Learned estimates of DFT results for materials that may not exist:

Calculations on a substitutional iron impurity (Fe$_{\mathrm{Ge}}$) in Ge (space group No. 227) with ML-HSE06 hybrid DFT (remark: further charges may be stable) yield a (0/1-) level relative to the valence band maximum of 0.25 eV.
Calculations on SiO$_{2}$/HfO$_{2}$ (amorphous, oxide dipole layer with Be/Mg = 50/50) with ML-r2SCAN meta-GGA (remark: a learned potential made the glass; this method failed a lab check; the HfO2 is largely crystalline) yield a threshold voltage shift ΔV$_{th}$ of -0.148 V.
With ML-r2SCAN+rVV10 with HSE06 band edges, we obtain for germanium on the cadmium site (Ge$_{\mathrm{Cd}}$) in CdZn$_{3}$Te$_{4}$ (space group No. 215) (at the chemical potential limit most favorable to the defect) (remark: further charges may be stable) a defect formation enthalpy with the Fermi energy at midgap of 1.12 eV.
With ML-r2SCAN+rVV10 with HSE06 band edges, we obtain for Ni(111) bonded to antifluorite-structured Li$_{2}$O(111) an electron barrier height of 5.03 eV.